Machine-learning estimates for materials that may not exist (not calculations):

Formula & Theory & Remark & Electron tunneling barrier [eV] \\
\hline
amorphous La1O1.09N0.27 on InGaAs2 & ML-r2SCAN with hybrid band edges & a learned potential made the glass; this method failed a lab check & 1.9 \\